The numbers that follow are not calculations or measurements: all are machine-learned estimates of what the specified method would give. Some random noise has been added.

Surrogate r2SCAN+rVV10 predicts the relaxed separation work (lower of the values for leaving the impurity on the film or on the substrate) for an interface holding 3.6 atoms/nm² of C between Sn(100) and NbC(001) (rock salt structure) (remark: this method has passed no lab check, and failed one on pairs that react) to be 1.4 J/m2.
As for the Al(111)/MgB-ended aluminium diboride-type MgB2(10-14) stack with P impurities at 8.7e14 cm⁻² between the layers (remark: this method has passed no lab check, and failed one on pairs that react), the work of separation (relaxed, with the impurity staying on whichever surface gives the lower energy) with surrogate r2SCAN+rVV10 comes out at 1.4 J/m2.
[surrogate r2SCAN] The relaxed work of separation (cost per unit area of detaching the film, with the impurity on the more favourable face) for the Cu(111)/Pd2Si(0001) (Fe2P structure) boundary decorated with 12.5 atoms of Al per square nanometre (remark: not checked against measurements) is 2.84 J/m².
The film-substrate work of separation (including relaxation, with the impurity remaining on the surface where it is more stable) for Co(0001) on tetragonal zirconia-type ZrO2(101) with F at 1/4 monolayer coverage where the two meet (remark: this method failed a lab check: a work of adhesion's change between two substrates), according to surrogate r2SCAN+rVV10, is 1.1 J/m2.
In surrogate r2SCAN+rVV10, the separation energy per unit area (after relaxation, impurity kept on the side that minimizes the energy) associated with NbN(001) (rock salt structure) coated with Au(111), with 1.9 B atoms per square nanometre at the boundary (remark: this method has passed no lab check, and failed one on pairs that react) is 2.4 J/m2.
Surrogate r2SCAN+rVV10 relaxed work of separation for Pd(111) deposited over an amount of S equivalent to 0.67 ML on La2O3(0001) (A-type sesquioxide structure) (remark: this method failed a lab check: a work of adhesion's change between two substrates): 0.8 J/m².
What does surrogate r2SCAN give for the work of separation after relaxation of the interface between Mg(0001) and YF3(010) (β-YF3 structure) containing N impurities at 9.9e14 cm⁻² (remark: not checked against measurements)? 0.79 J/m².
The surrogate r2SCAN number for the relaxed separation work (lower of the values for leaving the impurity on the film or on the substrate) of a film of Nb(110) on ilmenite-type MgTiO3(10-14) with H at an areal density of 5.3 nm^-2 at the interface (remark: not checked against measurements) is about 1.2 J/m².
The surrogate r2SCAN functional places the relaxed interfacial work of separation for In(101) on TiSi(001) (FeB structure) with 0.92 ML of F where the two meet (remark: not checked against measurements) at 0.57 J/m².
[surrogate r2SCAN] The interfacial work of separation for Pt(001) on IrO2(110) (rutile structure) with H at an areal density of 8.0 nm^-2 between them (remark: not checked against measurements) is 0.9 J/m².
For a system consisting of the CuAu(101)/HfO2(101) (tetragonal zirconia structure) stack with F impurities at 8.9e14 cm⁻² between the layers (remark: not checked against measurements), the surrogate r2SCAN work of separation after relaxation is 1.1 J/m².
